Surrogate-model predictions

[ML-predicted r²SCAN+rVV10] Ca₂PI (101̄4)/MgSe (100) interface: work per unit area to separate the interface into two free surfaces = 0.51 J/m²
[ML-predicted r²SCAN+rVV10] TiAl (101) on LiYF₄ (112) (remark: this method failed a lab check: a work of adhesion's change between two substrates): reversible work per unit area to separate the interface into two free surfaces = 0.65 J/m²
[ML-predicted r²SCAN+rVV10] In (101) on Cu₂O (111) (remark: this method failed a lab check: a work of adhesion's change between two substrates): reversible work per unit area to separate the interface into two free surfaces = 1.32 J/m²
[ML-predicted r²SCAN+rVV10] Cmcm ZrGe2(001) on Fm-3m Al(111): work per unit area to separate the interface into two free surfaces = 1.84 J/m²
[ML-predicted r²SCAN+rVV10] NiSi (111)/LaP (100) interface (remark: this method failed a lab check: work of separation): work per unit area to separate the interface into two free surfaces = 2.05 J/m²
[ML-predicted r²SCAN+rVV10] MnIr (101)/CdTe (111)A interface (remark: this method failed a lab check: work of separation): work per unit area to separate the interface into two free surfaces = 1.42 J/m²
[ML-predicted r²SCAN+rVV10] KCl (110)/Ba₃In₂O₆ (001) interface: work per unit area to separate the interface into two free surfaces = 0.45 J/m²
[ML-predicted r²SCAN+rVV10] CoSi₂ (111)/Au (100) interface: work per unit area to separate the interface into two free surfaces = 2.63 J/m²
[ML-predicted r²SCAN+rVV10] R-3m SmSI(0001) on Immm Sr2PdO3(001): work per unit area to separate the interface into two free surfaces = 0.37 J/m²
[ML-predicted r²SCAN+rVV10] Cmcm ZrSi2(021) on P4/mmm CuAu(001): work per unit area to separate the interface into two free surfaces = 3.18 J/m²
[ML-predicted r²SCAN+rVV10] BaZrO₃ (100)/BaZrN₂ (001) interface: work per unit area to separate the interface into two free surfaces = 2.76 J/m²
[ML-predicted r²SCAN+rVV10] P21/c MoO2(10-1) on Fm-3m Rh(111): work per unit area to separate the interface into two free surfaces = 2.23 J/m²
[ML-predicted r²SCAN+rVV10] Pm-3m BaMoO3(100) on F-43m SiGe(110) (remark: this method failed a lab check: work of separation): work per unit area to separate the interface into two free surfaces = 1.79 J/m²
[ML-predicted r²SCAN+rVV10] MgF₂ (100)/Ca₄Sb₂O (001) interface: work per unit area to separate the interface into two free surfaces = 0.69 J/m²
[ML-predicted r²SCAN+rVV10] LiPd (0001)/MgNb₂O₆ (010) interface (remark: this method failed a lab check: work of separation): work per unit area to separate the interface into two free surfaces = 1.71 J/m²
[ML-predicted r²SCAN+rVV10] ScRh₃ (100)/NiAl (110) interface: work per unit area to separate the interface into two free surfaces = 4.36 J/m²
[ML-predicted r²SCAN+rVV10] rhombohedral Ga₂O₃ (101̄1)/BaI₂ (001) interface: work per unit area to separate the interface into two free surfaces = 0.71 J/m²
[ML-predicted r²SCAN+rVV10] Fd-3m YRh2(100) on I-4 ZnAl2Te4(100) (remark: this method failed a lab check: work of separation): work per unit area to separate the interface into two free surfaces = 2.09 J/m²
[ML-predicted r²SCAN+rVV10] NaHF₂ (011̄2)/SrCN₂ (112̄0) interface: work per unit area to separate the interface into two free surfaces = 0.51 J/m²
[ML-predicted r²SCAN+rVV10] MnIr (110)/LiAlSi (100) interface (remark: this method failed a lab check: work of separation): work per unit area to separate the interface into two free surfaces = 3.37 J/m²
[ML-predicted r²SCAN+rVV10] Hf₂Ge (112)/TiO₂ (101) (I4₁/amd) interface (remark: this method failed a lab check: work of separation): work per unit area to separate the interface into two free surfaces = 2.24 J/m²
[ML-predicted r²SCAN+rVV10] Sc₂C (101̄0)/BaGeO₃ (001) interface (remark: this method failed a lab check: work of separation): work per unit area to separate the interface into two free surfaces = 1.56 J/m²
[ML-predicted r²SCAN+rVV10] Pa-3 PdAs2(100) on F-43m TmNiSb(100) (remark: this method failed a lab check: work of separation): work per unit area to separate the interface into two free surfaces = 2.18 J/m²
[ML-predicted r²SCAN+rVV10] YH₂ (111)/SrCaGe (101) interface (remark: this method failed a lab check: work of separation): work per unit area to separate the interface into two free surfaces = 0.99 J/m²